Estimated by a model fitted to DFT

| Compound | Space group | Case | Functional | Migration barrier [eV] |
|---|---|---|---|---|
| Sc2O3 | Ia-3 | vanadium migration by the interstitial mechanism, bixbyite, charge +3 | estimated r2SCAN | 1.68 |